Estimated by a model fitted to DFT

monoclinic hafnium oxide [P2$_{1}$/c], complex of carbon replacing hafnium and tantalum replacing hafnium (CHf–TaHf) by estimated DFT-HSE06 (remark: shallow levels aren't counted) → (-3/-1) CTL above the VBM 4.74 eV
monoclinic zirconia [P2$_{1}$/c], complex of beryllium replacing zirconium and silicon replacing zirconium (BeZr–SiZr) by ML-estimated DFT-HSE06 (remark: shallow levels aren't counted) → (-3/-2) CTL above the VBM 5.11 eV
zinc-blende ZnTe, complex of aluminum replacing zinc and lithium replacing zinc (AlZn–LiZn) by ML-estimated DFT-HSE06 → binding energy E$_{b}$ (neutral defects, energy released on pairing) 2.61 eV
cubic zinc selenide, complex of beryllium replacing zinc and lithium replacing zinc (BeZn–LiZn) by ML-DFT-HSE06 → binding energy E$_{b}$ (neutral defects, energy released on pairing) 0.04 eV